rhombohedral Os$_2$ReNb$_5$ (space group R-3m); ML-r²SCAN; modulus of rigidity: 122 GPa